Estimates, from a fitted model

For each compound: ML-estimated in-plane lattice constant [Å]; ML-estimated thermal conductivity [W/(m K)]; ML-estimated shear modulus [GPa]; ML-estimated incompressibility [gigapascals]
Cu$_{7}$Al$_{5}$Ce (#139) | 7.03 29.8 57 111
CuCrNaF$_{6}$ (#136) | 5.939 2.44 25.8 52
CeH4Na (P4/mmm) | 4.658 3.70 24.1 35.1
GeAlAgSe$_{4}$ (#82) | 5.776 0.70 19.0 37.7
Hf$_{2}$O (#227) | 4.693 20.5 102 190
Rb2SiBr6 (Fm-3m) | 10.71 0.51 6.4 13.4
Co$_{2}$CeSiB$_{2}$ (#139) | 4.207 12.9 89 154
CeP$_{2}$S$_{2}$ (#129) | 4.583 2.00 34.7 60
Zr2Ni19.32Co1.68B6 (Fm-3m) | 10.45 12.0 95 224
BeCsSb (#129) | 4.552 3.43 17.4 24.8
CeYbAu (P-62m) | 8.13 5.2 18.1 47.4
CoKS$_{2}$ (#166) | 3.779 4.20 27.3 49.8
ScCl (#221) | 3.704 4.82 23.5 41.2
LiNdCu2 (Fm-3m) | 6.034 24.5 18.1 51
PbAuMn$_{2}$ (#123) | 5.791 11.8 24.6 73
Ce3Co29P4Os10 (P4/nmm) | 8.59 3.93 100 225